According to ML-r2SCAN, AgPdCa2 (P4/mmm) has an optical reflectivity R at 633 nm of 76.9 %. At the ML-r2SCAN level, Ni4La3 (Immm) shows an optical reflectivity R at 633 nm of 58.4 %. According to ML-r2SCAN, SrPd4Ga6 (P-6m2) has an optical reflectivity R at 633 nm of 73.3 %. At the ML-r2SCAN level, CoCrSr2O6 (Fm-3m) shows an optical reflectivity R at 633 nm of 25.2 %.